# Properties predicted by machine learning for real and hypothetical materials

Ti2Sc3 in #12 by ML-r2SCAN => ωp 1.68 eV